# Surrogate-model predictions

With ML-DFT-r2SCAN, we obtain for the La-Co-Zn compound LaCoZn2 in Cmcm, no. 63 a R at λ = 650 nm of 56.4 %.
With ML-DFT-r2SCAN, we obtain for Zr6ScZn2Cr3O12 in R-3m, no. 166 a √⟨v_F²⟩ of 3.05 ×10⁵ m/s.